# Learned estimates of DFT results for possibly hypothetical materials (not simulated directly)

Crystal & Theory & Remark & Result \\
\hline
junction between Al$_{0.5}$Ga$_{0.5}$As$_{0.4375}$P$_{0.5625}$ and Si$_{0.875}$Ge$_{0.125}$, strained to Si$_{0.75}$Ge$_{0.25}$ (110) & ML-HSE06 with spin–orbit coupling & this method failed a lab check & hole barrier from Al$_{0.5}$Ga$_{0.5}$As$_{0.4375}$P$_{0.5625}$ into Si$_{0.875}$Ge$_{0.125}$ -0.29 eV \\
junction between In$_{0.75}$Al$_{0.25}$As$_{0.875}$Sb$_{0.125}$ and AlAs$_{0.375}$Sb$_{0.625}$, strained to InP (001) & ML-HSE06 with spin–orbit coupling & this method failed a lab check & hole barrier from In$_{0.75}$Al$_{0.25}$As$_{0.875}$Sb$_{0.125}$ into AlAs$_{0.375}$Sb$_{0.625}$ 0.00 eV \\
junction between Al$_{0.1875}$Ga$_{0.8125}$N and In$_{0.25}$Ga$_{0.75}$N, strained to AlN (0001) & ML-HSE06 with spin–orbit coupling & this method failed a lab check & hole barrier from Al$_{0.1875}$Ga$_{0.8125}$N into In$_{0.25}$Ga$_{0.75}$N -0.52 eV \\
junction between In$_{0.375}$Ga$_{0.625}$As$_{0.375}$P$_{0.625}$ and In$_{0.4375}$Al$_{0.3125}$Ga$_{0.25}$P, strained to In$_{0.3125}$Al$_{0.6875}$P (001) & ML-HSE06 with spin–orbit coupling & this method failed a lab check & hole barrier from In$_{0.375}$Ga$_{0.625}$As$_{0.375}$P$_{0.625}$ into In$_{0.4375}$Al$_{0.3125}$Ga$_{0.25}$P 0.46 eV \\
junction between Sn and Zn$_{0.8125}$Mg$_{0.1875}$S$_{0.1875}$Se$_{0.8125}$, strained to In$_{0.875}$Al$_{0.125}$P (001) & ML-HSE06 with spin–orbit coupling & this method failed a lab check & hole barrier from Sn into Zn$_{0.8125}$Mg$_{0.1875}$S$_{0.1875}$Se$_{0.8125}$ 1.58 eV \\
junction between In$_{0.625}$Al$_{0.375}$P and GaAs, strained to AlAs (001) & ML-HSE06 with spin–orbit coupling & this method failed a lab check & hole barrier from In$_{0.625}$Al$_{0.375}$P into GaAs -0.63 eV \\
junction between MgS$_{0.5}$Se$_{0.4375}$Te$_{0.0625}$ and AlAs$_{0.5625}$Sb$_{0.4375}$, strained to GaP$_{0.25}$Sb$_{0.75}$ (001) & ML-HSE06 with spin–orbit coupling & this method failed a lab check & hole barrier from MgS$_{0.5}$Se$_{0.4375}$Te$_{0.0625}$ into AlAs$_{0.5625}$Sb$_{0.4375}$ -1.74 eV \\
In0.125Al0.1875Ga0.6875N/Al0.25Ga0.75N on ZnO(0001) & ML-HSE06 with spin–orbit coupling & this method failed a lab check & hole barrier from In$_{0.125}$Al$_{0.1875}$Ga$_{0.6875}$N into Al$_{0.25}$Ga$_{0.75}$N 0.08 eV \\
In0.75Ga0.25As/GaAs0.0625Sb0.9375 on GaAs(001) & ML-HSE06 with spin–orbit coupling & this method failed a lab check & hole barrier from In$_{0.75}$Ga$_{0.25}$As into GaAs$_{0.0625}$Sb$_{0.9375}$ -0.80 eV \\
junction between In$_{0.5625}$Al$_{0.25}$Ga$_{0.1875}$As and In$_{0.1875}$Al$_{0.8125}$As$_{0.8125}$Sb$_{0.1875}$, strained to AlAs$_{0.25}$Sb$_{0.75}$ (001) & ML-HSE06 with spin–orbit coupling & this method failed a lab check & hole barrier from In$_{0.5625}$Al$_{0.25}$Ga$_{0.1875}$As into In$_{0.1875}$Al$_{0.8125}$As$_{0.8125}$Sb$_{0.1875}$ 0.03 eV \\
junction between In$_{0.8125}$Ga$_{0.1875}$As and In$_{0.8125}$Al$_{0.1875}$As$_{0.75}$P$_{0.25}$, strained to InP (001) & ML-HSE06 with spin–orbit coupling & this method failed a lab check & hole barrier from In$_{0.8125}$Ga$_{0.1875}$As into In$_{0.8125}$Al$_{0.1875}$As$_{0.75}$P$_{0.25}$ 0.23 eV \\
In0.625Ga0.375P/Al0.9375Ga0.0625As0.375P0.625 on GaP(001) & ML-HSE06 with spin–orbit coupling & this method failed a lab check & hole barrier from In$_{0.625}$Ga$_{0.375}$P into Al$_{0.9375}$Ga$_{0.0625}$As$_{0.375}$P$_{0.625}$ 0.48 eV \\
junction between AlAs$_{0.75}$P$_{0.25}$ and In$_{0.9375}$Ga$_{0.0625}$P, strained to AlAs$_{0.55}$Sb$_{0.45}$ (110) & ML-HSE06 with spin–orbit coupling & this method failed a lab check & hole barrier from AlAs$_{0.75}$P$_{0.25}$ into In$_{0.9375}$Ga$_{0.0625}$P -0.02 eV \\
junction between GaAs$_{0.875}$P$_{0.125}$ and In$_{0.0625}$Ga$_{0.9375}$As$_{0.375}$Sb$_{0.625}$, strained to InP (001) & ML-HSE06 with spin–orbit coupling & this method failed a lab check & hole barrier from GaAs$_{0.875}$P$_{0.125}$ into In$_{0.0625}$Ga$_{0.9375}$As$_{0.375}$Sb$_{0.625}$ -0.39 eV \\
junction between CdS$_{0.9375}$Te$_{0.0625}$ and Cd$_{0.3125}$Mg$_{0.6875}$S$_{0.0625}$Se$_{0.9375}$, strained to GaAs (110) & ML-HSE06 with spin–orbit coupling & this method failed a lab check & hole barrier from CdS$_{0.9375}$Te$_{0.0625}$ into Cd$_{0.3125}$Mg$_{0.6875}$S$_{0.0625}$Se$_{0.9375}$ 0.21 eV \\
junction between Al$_{0.75}$Ga$_{0.25}$N and In$_{0.1875}$Al$_{0.5}$Ga$_{0.3125}$N, strained to Al$_{0.1875}$Ga$_{0.8125}$N (0001) & ML-HSE06 with spin–orbit coupling & this method failed a lab check & hole barrier from Al$_{0.75}$Ga$_{0.25}$N into In$_{0.1875}$Al$_{0.5}$Ga$_{0.3125}$N -0.36 eV \\